Surrogate-model predictions for materials that may not exist.

With ML-DFT (r2SCAN), we obtain for a neutral Ag vacancy in Ag2 As1 Rb1 (space group Pmmn) (Ag-rich) a defect formation energy of 0.52 eV.

With ML-hybrid DFT (HSE06), we obtain for a neutral Se vacancy in Pb1 Se1 Sn1 Te1 (space group R3m) (Se-rich) a defect formation energy of 2.48 eV.

Calculations on a neutral O vacancy in Sc2O3 (space group Ia-3) (O-rich) with ML-DFT (r2SCAN) yield a defect formation energy of 6.95 eV.

Calculations on a neutral Te vacancy in Mg16Ga2Te16S3 (space group P42/m) (Te-rich) with ML-r2SCAN+rVV10 yield a defect formation energy of 2.51 eV.